According to ML-HSE06 with spin–orbit coupling, the Ge/Hg0.4375Zn0.5625S0.875Se0.0625Te0.0625 heterojunction on a (001) Si0.25Ge0.75 substrate (remark: this method failed a lab check) has a hole barrier from the first layer into the second of 1.25 eV.
According to ML-HSE06 with spin–orbit coupling, the In0.6875Ga0.3125As/Al0.5Ga0.5As0.75Sb0.25 heterojunction on a (001) In0.625Al0.375As substrate (remark: this method failed a lab check) has a hole barrier from the first layer into the second of -0.07 eV.
According to ML-HSE06 with spin–orbit coupling, the Al0.4375Ga0.5625As/GaAs0.25P0.6875Sb0.0625 heterojunction on a (001) GaAs substrate (remark: this method failed a lab check) has a hole barrier from the first layer into the second of -0.16 eV.
At the ML-HSE06 with spin–orbit coupling level, the CdS0.25Se0.75/MgSe heterojunction on a (001) InAs substrate (remark: this method failed a lab check) shows a hole barrier from the first layer into the second of 0.61 eV.
At the ML-HSE06 with spin–orbit coupling level, the In0.125Ga0.875As0.5625Sb0.4375/In0.6875Al0.3125As0.25P0.75 heterojunction on a (110) GaAs substrate (remark: this method failed a lab check) shows a hole barrier from the first layer into the second of 0.99 eV.
According to ML-HSE06 with spin–orbit coupling, CdS0.625Te0.375/Hg0.25Zn0.375Cd0.1875Mg0.1875Se on In0.5Ga0.5Sb(001) (remark: this method failed a lab check) has a hole barrier from the first layer into the second of 0.06 eV.
At the ML-HSE06 with spin–orbit coupling level, InP0.9375Sb0.0625/In0.625Ga0.375As0.5P0.5 on GaSb(001) (remark: this method failed a lab check) shows a hole barrier from the first layer into the second of -0.17 eV.
According to ML-HSE06 with spin–orbit coupling, the Al0.5Ga0.5Sb/Zn0.4375Cd0.0625Mg0.5S0.25Se0.5Te0.25 heterojunction on a (001) InAs substrate (remark: this method failed a lab check) has a hole barrier from the first layer into the second of 1.35 eV.
According to ML-HSE06 with spin–orbit coupling, the GaAs/In0.4375Ga0.5625As0.75P0.25 heterojunction on a (001) Zn0.875Cd0.125Se substrate (remark: this method failed a lab check) has a hole barrier from the first layer into the second of 0.03 eV.
According to ML-HSE06 with spin–orbit coupling, the In0.375Ga0.625As0.75P0.25/GaP0.625Sb0.375 heterojunction on a (001) GaAs substrate (remark: this method failed a lab check) has a hole barrier from the first layer into the second of -0.25 eV.
According to ML-HSE06 with spin–orbit coupling, In0.125Al0.8125Ga0.0625As0.0625P0.9375/AlAs0.625P0.375 on AlP0.6875Sb0.3125(001) (remark: this method failed a lab check) has a hole barrier from the first layer into the second of -0.11 eV.
At the ML-HSE06 with spin–orbit coupling level, Hg0.125Zn0.875S0.125Se0.875/AlAs on GaAs(110) (remark: this method failed a lab check) shows a hole barrier from the first layer into the second of -0.38 eV.
According to ML-HSE06 with spin–orbit coupling, the AlAs/Al0.75Ga0.25As0.125P0.875 heterojunction on a (001) GaAs substrate (remark: this method failed a lab check) has a hole barrier from the first layer into the second of 0.14 eV.
At the ML-HSE06 with spin–orbit coupling level, the Si0.125Ge0.875/GaAs0.0625Sb0.9375 heterojunction on a (110) GaAs substrate (remark: this method failed a lab check) shows a hole barrier from the first layer into the second of -0.57 eV.
At the ML-HSE06 with spin–orbit coupling level, the In0.125Al0.875As0.25Sb0.75/GaAs0.3125Sb0.6875 heterojunction on a (001) InP substrate (remark: this method failed a lab check) shows a hole barrier from the first layer into the second of -0.28 eV.
At the ML-HSE06 with spin–orbit coupling level, the In0.75Ga0.25Sb/Al0.625Ga0.375As0.1875Sb0.8125 heterojunction on a (001) InAs substrate (remark: this method failed a lab check) shows a hole barrier from the first layer into the second of 0.59 eV.
At the ML-HSE06 with spin–orbit coupling level, the In0.5Ga0.5P/In0.25Al0.75As0.4375P0.5625 heterojunction on a (001) In0.6Ga0.4As substrate (remark: this method failed a lab check) shows a hole barrier from the first layer into the second of 0.17 eV.
At the ML-HSE06 with spin–orbit coupling level, CdSe/Hg0.0625Cd0.9375S0.25Se0.75 on InP(001) (remark: this method failed a lab check) shows a hole barrier from the first layer into the second of 0.08 eV.
At the ML-HSE06 with spin–orbit coupling level, In0.5Al0.5As0.5625P0.4375/Al0.75Ga0.25As0.875Sb0.125 on In0.8125Ga0.1875P(001) (remark: this method failed a lab check) shows a hole barrier from the first layer into the second of -0.27 eV.
According to ML-HSE06 with spin–orbit coupling, the In0.125Ga0.875As/In0.625Al0.375As0.5P0.5 heterojunction on a (001) In0.875Al0.125As substrate (remark: this method failed a lab check) has a hole barrier from the first layer into the second of 0.48 eV.
According to ML-HSE06 with spin–orbit coupling, the Al0.375Ga0.625As/In0.375Ga0.625As0.5625P0.4375 heterojunction on a (110) InAs substrate (remark: this method failed a lab check) has a hole barrier from the first layer into the second of 0.01 eV.
At the ML-HSE06 with spin–orbit coupling level, the GaAs0.8125P0.1875/Al0.375Ga0.625As0.3125P0.6875 heterojunction on a (001) AlAs0.75P0.25 substrate (remark: this method failed a lab check) shows a hole barrier from the first layer into the second of 0.39 eV.
According to ML-HSE06 with spin–orbit coupling, the In0.5625Al0.4375As0.3125P0.6875/AlAs0.5Sb0.5 heterojunction on a (001) InP substrate (remark: this method failed a lab check) has a hole barrier from the first layer into the second of -0.41 eV.
According to ML-HSE06 with spin–orbit coupling, Si0.71875Ge0.15625Sn0.125/Si0.78125Ge0.15625Sn0.0625 on Si0.75Ge0.25(001) (remark: this method failed a lab check) has a hole barrier from the first layer into the second of 0.22 eV.